LuAG (Lu₃Al₅O₁₂), antisite Al on the Lu sublattice (Al_{Lu}) | ML-r2SCAN with HSE06 band edges (remark: further charges may be stable) | transition level above valence band (+1/0) 1.12 eV